Task: estimate the ML-r²SCAN+rVV10 with HSE06 band edges result for cubic AgI(110) deposited on trigonal Ge3N4(10-10).
Answer: valence offset (film less substrate) 0.7 eV

Task: estimate the ML-r²SCAN+rVV10 with HSE06 band edges result for cubic RbF(100) deposited on hexagonal Li3P(0001).
Answer: valence offset (film less substrate) -5.7 eV

Q: What does ML-r²SCAN+rVV10 with HSE06 band edges give for hexagonal BN(0001) deposited on orthorhombic CaZrO3(100), coincidence cell 2?
A: The valence offset (film less substrate) is 1.0 eV.

Task: estimate the ML-r²SCAN+rVV10 with HSE06 band edges result for I41/amd BaCu2O2(100) on Immm Li2PdO2(011).
Answer: valence offset (film less substrate) 0.7 eV